# Surrogate-model predictions

Formula & Space group & Functional & Result \\
\hline
Ho3ScTa8Ni2O21 & P21/m & ML-r2SCAN & effective hole mass 2.6 m₀ \\
Y$_9$Al$_3$B$_4$Se$_3$O$_{21}$ & P$\bar{1}$ & ML-r2SCAN & effective hole mass 2.1 m₀ \\
Na3La2YIn2Se6S3 & C2/m & ML-r²SCAN+rVV10 & effective hole mass 1.2 m₀ \\
Na$_2$CrTi$_2$S$_6$ & C2/m & ML-r2SCAN & effective hole mass 2.5 m₀ \\
TiAs$_2$O$_7$ & C2/c & ML-r2SCAN & effective hole mass 4 m₀ \\
La$_3$AgSnSe$_7$ & P6$_3$ & ML-r2SCAN & effective hole mass 1.1 m₀ \\
KMn$_2$CdAg$_2$Cl$_9$ & R3 & ML-r²SCAN+U+rVV10 & effective hole mass 4 m₀ \\
Na$_2$AlIO$_6$ & R3 & ML-r²SCAN+rVV10 & effective hole mass 15 m₀ \\
Ga$_7$AlRh$_8$F$_{48}$ & R$\bar{3}$ & ML-r2SCAN & effective hole mass 24 m₀ \\
MgCuGa$_4$O$_8$ & R3m & ML-r²SCAN+U & effective hole mass 6 m₀ \\
RbCoUTe$_3$ & Cmcm & ML-r2SCAN & effective hole mass 2.2 m₀ \\
β-BaHf(PO$_4$)$_2$ & - & ML-r2SCAN & effective hole mass 4 m₀ \\
Pr2FeAlO6 & R-3 & ML-r²SCAN+U & effective hole mass 2.3 m₀ \\
Cs$_2$Tl$_2$HfO$_6$ & C2/m & ML-r2SCAN & effective hole mass 2.7 m₀ \\
Cs$_2$Ag$_2$HfTe$_4$ & C222 & ML-r²SCAN+rVV10 & effective hole mass 0.7 m₀ \\
PbCuTi$_2$O$_7$ & Pbcm & ML-r2SCAN & effective hole mass 6 m₀ \\
CaNdNiVO$_6$ & Pc & ML-r²SCAN+U, averaged at 300 K & direction-averaged hole mass 6 m₀ \\
V$_2$Ag$_3$Po$_2$BiO$_{12}$ & P$\bar{1}$ & ML-r2SCAN & effective hole mass 6 m₀ \\
Rb$_2$Np$_5$V$_3$Hg$_3$I$_{18}$Cl$_{12}$ & Cmm2 & ML-r²SCAN+rVV10 & effective hole mass 8 m₀ \\
LaTm$_5$N$_6$ & C2/m & ML-r2SCAN & effective hole mass 0.5 m₀ \\
NaSbO$_4$ & P2/m & ML-r²SCAN+U & effective hole mass 5 m₀ \\
KAlBr$_4$ & Pnna & ML-r²SCAN+rVV10 & effective hole mass 4 m₀ \\
KNbGa$_3$Se$_3$Br$_9$ & P4/nmm & ML-r²SCAN+rVV10 & effective hole mass 4 m₀ \\
LiHoSe2 & Pnnm & ML-r²SCAN+rVV10, without spin-orbit coupling, averaged at 300 K, over all directions & direction-averaged hole mass 0.7 m₀ \\